Machine-learning estimates, not calculations

film of SmRh(111) on Ag(100)
functional: ML-predicted r²SCAN+rVV10
work of separation: 2.46 J/m2